Surrogate-model predictions

With ML-estimated r²SCAN+rVV10, we obtain for Fm-3m Rh(100) on Pm-3m LaMg(100) a work of interfacial separation of 4.14 J m-2. Calculations on the P6_3/mmc Ti3Al(10-10)/P4/mmm FePt(101) interface with ML-estimated r²SCAN+rVV10 yield a work of interfacial separation of 4.78 J m-2. Calculations on the P-6m2 MoC(10-10)/Fm-3m TaN(100) interface with ML-estimated r²SCAN+rVV10 yield a work of interfacial separation of 4.58 J m-2. With ML-estimated r²SCAN+rVV10, we obtain for the Hf(0001)/TiSi2(111) (C54 structure) interface (remark: this method has passed no lab check, and failed one on pairs that react) a work of separation (WoS) of 3.56 J m-2.